ML estimates (not first-principles results):

We ran ML-HSE06 + SOC on the interface of InAs with In₀.₃₁₂₅Ga₀.₆₈₇₅Sb, (001) orientation, at the in-plane lattice constant of In₀.₇₅Al₀.₂₅As (remark: this method failed a lab check) and found that its electron barrier from the first layer into the second is 0.9 eV.

We ran ML-HSE06 + SOC on Ge/In0.3125Ga0.6875As0.125P0.875 on GaAs(110) (remark: this method failed a lab check) and found that its electron barrier from the first layer into the second is 0.2 eV.

We ran ML-HSE06 + SOC on the interface of CdS₀.₇₅Te₀.₂₅ with In₀.₃₇₅Ga₀.₆₂₅As₀.₈₁₂₅Sb₀.₁₈₇₅, (001) orientation, at the in-plane lattice constant of AlAs₀.₁₈₇₅Sb₀.₈₁₂₅ (remark: this method failed a lab check) and found that its electron barrier from the first layer into the second is -0.2 eV.

We ran ML-HSE06 + SOC on the interface of In₀.₀₆₂₅Al₀.₉₃₇₅As₀.₃₁₂₅Sb₀.₆₈₇₅ with In₀.₆₈₇₅Al₀.₃₁₂₅As₀.₅₆₂₅Sb₀.₄₃₇₅, (001) orientation, at the in-plane lattice constant of InP (remark: this method failed a lab check) and found that its electron barrier from the first layer into the second is -0.4 eV.

When AlP/In0.6875Al0.125Ga0.1875As on GaAs(001) is calculated with ML-HSE06 + SOC (remark: this method failed a lab check), the electron barrier from the first layer into the second is -0.1 eV.

We ran ML-HSE06 + SOC on Ge0.875Sn0.125/Al0.5625Ga0.4375As on GaAs(001) (remark: this method failed a lab check) and found that its electron barrier from the first layer into the second is 0.4 eV.

When GaAs0.0625Sb0.9375/InAs0.1875P0.8125 on GaSb(110) is calculated with ML-HSE06 + SOC (remark: this method failed a lab check), the electron barrier from the first layer into the second is -0.6 eV.

When the interface of Si₀.₅₃₁₂₅Ge₀.₄₆₈₇₅ with Ge, (110) orientation, at the in-plane lattice constant of Si is calculated with ML-HSE06 + SOC (remark: this method failed a lab check), the electron barrier from the first layer into the second is 0.0 eV.

We ran ML-HSE06 + SOC on Hg0.25Cd0.75S0.0625Te0.9375/Hg0.4375Cd0.5625S0.375Te0.625 on In0.75Al0.25Sb(110) (remark: this method failed a lab check) and found that its electron barrier from the first layer into the second is -0.5 eV.

When the interface of Al₀.₁₈₇₅Ga₀.₈₁₂₅As₀.₄₃₇₅P₀.₅₆₂₅ with In₀.₄₃₇₅Ga₀.₅₆₂₅As₀.₈₁₂₅P₀.₁₈₇₅, (001) orientation, at the in-plane lattice constant of GaAs is calculated with ML-HSE06 + SOC (remark: this method failed a lab check), the electron barrier from the first layer into the second is -0.5 eV.

When the interface of CdS₀.₆₈₇₅Se₀.₀₆₂₅Te₀.₂₅ with In₀.₂₅Ga₀.₇₅As₀.₅Sb₀.₅, (001) orientation, at the in-plane lattice constant of InP is calculated with ML-HSE06 + SOC (remark: this method failed a lab check), the electron barrier from the first layer into the second is 0.3 eV.

When In0.5Al0.5As0.875P0.125/In0.5Al0.25Ga0.25P on InP(001) is calculated with ML-HSE06 + SOC (remark: this method failed a lab check), the electron barrier from the first layer into the second is 0.1 eV.